Neural-network predictions for real and hypothetical materials (not calculations).

| crystal | theory | interface energy [J/m²] |
|---|---|---|
| ZrOs2 in contact with c-BN (110) | ML-r2SCAN meta-GGA | 3.5 |
| Mo in contact with GaP (110) | ML-r2SCAN meta-GGA | 1.2 |
| WB2 in contact with CdTe (001) | ML-r2SCAN meta-GGA | 1.8 |
| ScAl3 in contact with AlN (000-1) | ML-r2SCAN meta-GGA | 1.7 |